Formula & Space group & Functional & Result \\
\hline
magnesium silicon nitride (MgSiN₂) & Pna2₁ & ML-r2SCAN+rVV10, quasi-harmonic to first order & mean linear thermal expansion at 300 K by r2SCAN 3.7 10⁻⁶/K \\
Mo3Ir3C & Fd-3m & ML-r2SCAN & mean linear thermal expansion at 300 K 6.7 ppm/K \\
BaLa3Se2IO3 & P21/c & ML-r2SCAN, quasi-harmonic to first order & mean linear thermal expansion at 300 K by r2SCAN 12.6 10⁻⁶/K \\
Rb₂PbNb₂O₇ & Imm2 & ML-r2SCAN & mean linear thermal expansion at 300 K 12.0 ppm/K \\
La₆WO₁₂ & R3̄ & ML-r2SCAN & mean linear thermal expansion at 300 K 8.8 ppm/K \\
HfNi₂Pd & P4/mmm & ML-r2SCAN, quasi-harmonic to first order & mean linear thermal expansion at 300 K by r2SCAN 9.9 10⁻⁶/K \\
Pt₅ZnAl₂ & Cmmm & ML-r2SCAN+rVV10, quasi-harmonic to first order & mean linear thermal expansion at 300 K by r2SCAN 9.3 10⁻⁶/K \\
Ca₂Rh₃Sn₃ & Immm & ML-r2SCAN, quasi-harmonic to first order & mean linear thermal expansion at 300 K by r2SCAN 12.3 10⁻⁶/K \\
Li₄AsNb₃O₁₂ & I4̄ & ML-r2SCAN & mean linear thermal expansion at 300 K 12.6 ppm/K \\
HgNiO₂ & P6̄m2 & ML-r2SCAN+U & mean linear thermal expansion at 300 K 9.4 ppm/K \\
MgCo₂Sb & Fm3̄m & ML-r2SCAN, quasi-harmonic to first order & mean linear thermal expansion at 300 K by r2SCAN 15.6 10⁻⁶/K \\
Ga3Sb & P4/mcc & ML-r2SCAN, quasi-harmonic to first order & mean linear thermal expansion at 300 K by r2SCAN 22.5 10⁻⁶/K \\
Li3SbO4 & C2/c & ML-r2SCAN & mean linear thermal expansion at 300 K 19.4 ppm/K \\
FeIr & P4/mmm & ML-r2SCAN & mean linear thermal expansion at 300 K 8.8 ppm/K \\
La₅Al₃Zn₄Co₉Ge₇ & P4̄m2 & ML-r2SCAN & mean linear thermal expansion at 300 K 12.4 ppm/K \\
V₆CrGa & Pm3̄ & ML-r2SCAN, quasi-harmonic to first order & mean linear thermal expansion at 300 K by r2SCAN 7.9 10⁻⁶/K \\
KTa₄Se₈ & P6₃/mmc & ML-r2SCAN, quasi-harmonic to first order & mean linear thermal expansion at 300 K by r2SCAN 15.2 10⁻⁶/K \\
Ti₂SiN₄ & Cmmm & ML-r2SCAN, quasi-harmonic to first order & mean linear thermal expansion at 300 K by r2SCAN 8.3 10⁻⁶/K \\
Ge₃H₆C₁₀I₄N₆ & R3 & ML-r2SCAN & mean linear thermal expansion at 300 K 20.9 ppm/K \\
Si₂Ge₅N₇ & Cm & ML-r2SCAN & mean linear thermal expansion at 300 K 3.8 ppm/K \\
Cs₃Gd₂Sn₂Pd₁₄ & Cmm2 & ML-r2SCAN, quasi-harmonic to first order & mean linear thermal expansion at 300 K by r2SCAN 15.8 10⁻⁶/K \\
zinc silicon nitride (ZnSiN₂) & Pna2₁ & ML-r2SCAN & mean linear thermal expansion at 300 K 3.9 ppm/K \\
Zr₃BeC₂ & Cmcm & ML-r2SCAN, quasi-harmonic to first order & mean linear thermal expansion at 300 K by r2SCAN 5.8 10⁻⁶/K \\
Mg4HgSe5 & Cmc21 & ML-r2SCAN, quasi-harmonic to first order & mean linear thermal expansion at 300 K by r2SCAN 5.3 10⁻⁶/K \\